Approximate values from a learned model.

With ML-HSE06, we obtain for BiNiSc2O6 (space group R3) an estimated band gap of 0.97 eV.
Calculations on Sr₂Ca₅Cr₂Sb₆ (space group C2/m) with ML-HSE06 yield an estimated band gap of 0.00 eV.